Machine-learning estimates, not calculations

{"formula": "film of LaPd₃(100) on Hf(101̄1)", "xc": "ML-predicted r2SCAN+rVV10", "interfacial work of separation [J m-2]": 4.6}
{"formula": "film of YRh₂(111) on ErMg(110)", "xc": "ML-predicted r2SCAN+rVV10", "interfacial work of separation [J m-2]": 3}